# Estimates from a network trained on simulations for real and hypothetical materials (not simulated directly)

[ML-r2SCAN] glassy Si0.48Sc0.38Al0.14Ox (remark: a learned potential made the glass): formation energy E_f = -3.22 eV per atom